| Compound | Space group | Functional | Abbe number |
|---|---|---|---|
| K2O5PuRb2 | C2 | ML-r2SCAN shifted to the HSE06 gap | 24.3 |
| H2O3PRbSe | Cm | ML-r2SCAN shifted to the HSE06 gap | 36.5 |
| Bi2MgO6Zr | R3 | ML-r2SCAN shifted to the HSE06 gap with spin–orbit coupling | 16.9 |
| Fr2SrI2Cl2 | I4/mmm | ML-r2SCAN+rVV10 shifted to the HSE06 gap | 31.1 |
| CsRb2Mg3Br9 | P212121 | ML-r2SCAN+rVV10 shifted to the HSE06 gap | 37.2 |
| FrIAgF | R3m | ML-r2SCAN+rVV10 shifted to the HSE06 gap | 22.0 |
| BaGa2O7Sb2 | R32 | ML-r2SCAN shifted to the HSE06 gap | 25.7 |
| NbO6RbU | Imma | ML-r2SCAN shifted to the HSE06 gap | 19.0 |
| F8PbSb2 | C2/m | ML-r2SCAN+rVV10 shifted to the HSE06 gap | 33.4 |
| Ba2NaP2RbS8 | P-1 | ML-r2SCAN+rVV10 shifted to the HSE06 gap | 21.6 |
| O9P3Sc | P2_1/c | ML-r2SCAN shifted to the HSE06 gap | 70 |
| N2O10Sn5 | P-1 | ML-r2SCAN shifted to the HSE06 gap | 14.9 |
| AlC2Ca2FO9Pd | P-1 | ML-r2SCAN shifted to the HSE06 gap | 29.9 |
| PbZr3O4F6 | Fm-3m | ML-r2SCAN shifted to the HSE06 gap | 38.7 |
| F5Na | P1 | ML-r2SCAN shifted to the HSE06 gap | 12.0 |
| AsNb3O24P6 | Pc | ML-r2SCAN shifted to the HSE06 gap | 17.6 |
| C10H8Se2O2 | C2/c | ML-r2SCAN+rVV10 shifted to the HSE06 gap | 16.4 |
| AsF6Ge3NbO5 | P1 | ML-r2SCAN shifted to the HSE06 gap | 25.5 |
| AcOCl | P4/nmm | ML-r2SCAN shifted to the HSE06 gap | 47.3 |
| KO12P4Tb | P2_1/c | ML-r2SCAN shifted to the HSE06 gap | 80 |
| Cu2Na2O3 | P4_32_12 | ML-r2SCAN shifted to the HSE06 gap | 9.0 |
| BiCl6Cs3 | C2/c | ML-r2SCAN+rVV10 shifted to the HSE06 gap | 25.5 |
| C20H24N2O6Se2 | P-1 | ML-r2SCAN+rVV10 shifted to the HSE06 gap | 21.4 |
| Ba3Ca2SrTe6 | C2/m | ML-r2SCAN+rVV10 shifted to the HSE06 gap | 8.8 |
| CH7ClCuMn2O6 | Pnma | ML-r2SCAN+rVV10 shifted to the HSE06 gap | 31.9 |
| Al3Cl9ISbZn2 | Pmc2_1 | ML-r2SCAN shifted to the HSE06 gap | 17.9 |
| Mg3V2Ga2CuSiO14 | P-1 | ML-r2SCAN shifted to the HSE06 gap | 33.7 |
| BaF6U | Fm-3m | ML-r2SCAN+U shifted to the HSE06 gap | 66 |
| Cl3MnO10Rb3U3 | P2_1/m | ML-r2SCAN shifted to the HSE06 gap with spin–orbit coupling | 18.1 |
| C5H5ClO4S | P2_12_12_1 | ML-r2SCAN+rVV10 shifted to the HSE06 gap | 35.1 |
| Cl4RaZn | P1 | ML-r2SCAN shifted to the HSE06 gap | 45.6 |
| O6Sn2Sr3 | P-1 | ML-r2SCAN shifted to the HSE06 gap | 12.6 |